Properties predicted by machine learning (not first-principles results):

interface between CoAl(110) and orthorhombic perovskite-type YAlO3(100) by ML-r2SCAN+rVV10 (remark: this method failed a lab check) -> contact angle 117 °
NH4SbO2 (P21/c), (100) surface by ML-r2SCAN+rVV10 -> direction-averaged surface stress (tensile positive) 0.1 N/m